(0001) trigonal GaSiS3 surface (P-31m) / ML-r2SCAN+rVV10 / specific surface energy 0.12 J/m2
monoclinic SnTe3 (P21) / ML-r²SCAN / predicted bandgap 0.00 eV
Ir2Si in contact with InP(100) / ML-r²SCAN / interface energy 0.77 J/m2
Pna21 BiInO3(110) on P63mc ZnO(11-20) / ML-r2SCAN+rVV10 with HSE06 band edges / valence band offset (BiInO3 relative to ZnO) 0.25 eV
(100) monoclinic Zn2Al3Sr10P2N9 surface (C2/m) / ML-RPBE / H adsorption energy (RPBE) -0.57 eV
trigonal calcium metaphosphate (CaP2O6) (P-31m) / ML-r2SCAN+rVV10 / bulk modulus K 160 GPa
amorphous Ge15Si14Ga3Se52Te16 / ML-r2SCAN+D3 (remark: a learned potential made the glass) / formation energy -0.23 eV per atom
1T-PdTe2(0001) on cubic Ba2MgWO6(110) / ML-r2SCAN+rVV10 (remark: this method failed a lab check) / work of separation 0.43 J/m2
Hg0.3125Mg0.6875S0.3125Se0.6875/Ge1−xSnx (x = 0.125) interface, strained to Ge (110) / ML-HSE06 with spin–orbit coupling (remark: this method failed a lab check) / conduction band offset (Ge0.875Sn0.125 relative to Hg0.3125Mg0.6875S0.3125Se0.6875) 0.06 eV
monoclinic CaGeSiO5 (C2/c), Si_Ge / ML-r2SCAN with HSE06 band edges (remark: further charges may be stable) / transition level ε(0/+) measured from the VBM 1.14 eV
Se6C5 (C2/m) / ML-r²SCAN / ρ(300 K) 50 uOhm cm
monoclinic AuLa4SSe2 (P2/m) / ML-r2SCAN+rVV10 / heat of formation -1.91 eV per atom
LaGaO3/BaxPb1−xSnO3 (x = 0.5) interface, strained to SrTiO3 (001) / an ML model of a dielectric-dependent hybrid with spin–orbit coupling (remark: this method failed a lab check) / valence band offset (LaGaO3 relative to Ba0.5Pb0.5SnO3) -0.26 eV
orthorhombic Zn2MgO3 (Imm2), Sc_Mg / ML-r2SCAN with HSE06 band edges (remark: further charges may be stable) / transition level ε(0/+) measured from the VBM 3.17 eV
amorphous Zr48Hf26Nb21Sc5 oxide / ML-r2SCAN+rVV10 (remark: a learned potential made the glass) / E-modulus 129 GPa
amorphous Te-Zn-Ta-O (cation ratio Te:Zn:Ta = 60:29:11) / ML-r²SCAN (remark: a learned potential made the glass) / static k value 18.5
Zr2Pd in contact with ZnS(001) / ML-r2SCAN with HSE06 band edges (remark: this method failed a lab check) / electron Schottky barrier 0.95 eV
hexagonal InNi2 (P-62m) / ML-r²SCAN / ρ(300 K) 13.5 uOhm cm
amorphous (Hf0.57Si0.43)O2 / ML-r2SCAN+rVV10 (remark: a learned potential made the glass) / formation energy -3.36 eV per atom
amorphous Si-Al-Ta-O (cation ratio Si:Al:Ta = 52:30:18) / ML-r²SCAN (remark: a learned potential made the glass) / formation energy -2.96 eV per atom
ScAu on InGaP2(110) / ML-r²SCAN / interface energy -0.27 J/m2
Pnma Nb2C(201) on Cmce Ba2PdF6(100) / ML-r2SCAN+rVV10 with HSE06 band edges (remark: this method failed a lab check) / electron Schottky barrier 1.07 eV
ScHBrCl (R3m) / ML-r2SCAN+rVV10 / effective mass of holes 1.14 m0
V (P63/mmc), dilute Au solute / ML-r²SCAN / enthalpy of dissolution of the solute from its elemental form -0.52 eV